formula	space group	method	electron band mass [m_0]
Ca3F10Mo2O15W3Zn2	P2	ML-r²SCAN	5
tellurium trioxide	C2/m	ML-r2SCAN+rVV10	0.5
Ag4Li2S3	C2/m	ML-r²SCAN	0.23
Ge2SSe	Pmc21	ML-r2SCAN+rVV10	0.4
Ba3BiSb	P21/c	ML-r2SCAN+rVV10	0.4
KGe(RuO4)F	P-1	ML-r²SCAN	3
C6H11NO4	C2	ML-r2SCAN+rVV10	6
CaCl6Rb3	P21/c	ML-r2SCAN+U+rVV10	15
O6Sn5	P21/c	ML-r2SCAN+rVV10, without spin-orbit coupling, over all directions	0.6
LiO4ScSi	P-1	ML-HSE06 with spin-orbit coupling where it matters, over all directions	3
Mg3Zn9P4N4	Amm2	ML-r²SCAN	0.22
Pb4MnSb6S14	P21/c	ML-r2SCAN+rVV10	0.5
HfSTe4Y2	Pnma	ML-r2SCAN+rVV10	0.7
Na3LiFeSbO6	C2	ML-r2SCAN+U	13
Cd2Nb2O7	Fd-3m	ML-r²SCAN	0.4
BeIn2O4	Fd-3m	ML-HSE06 with spin-orbit coupling where it matters	0.3
Ni3O8Th	Cmc21	ML-r2SCAN+U	2.3
Cs2GaSb2	Pnma	ML-r2SCAN+rVV10	1.0
arsenic(V) oxide	I-4m2	ML-r2SCAN, without spin-orbit coupling, over all directions	0.4
CdCs2SnTe4	C2/c	ML-r2SCAN+rVV10	0.5
C4H14Al2N2O10V2	P21/c	ML-r2SCAN+rVV10	16
C10H12Cl4N2Pb	C2/m	ML-r2SCAN+rVV10	2.0
O6PtSc2Zn	Amm2	ML-r²SCAN	1.3
Fe2MoO12W2	P-1	ML-r2SCAN+U	18